Within ML-r2SCAN+rVV10, glassy Al₀.₄₅Si₀.₄₅Zn₀.₁O₁.₄₁₃N₀.₁₇₅ (remark: a learned potential made the glass) is found to have a density of 3.0 g/cc.